Surrogate-model predictions

A Mo atom occupying a Si lattice site adjacent to Be at an interstitial site in ZrSiO₄ (zirconium orthosilicate) [I4₁/amd, no. 141] was studied in ML-estimated hybrid DFT (HSE06), where its binding energy (positive if bound) for neutral pair from neutral constituents equals 1.28 eV.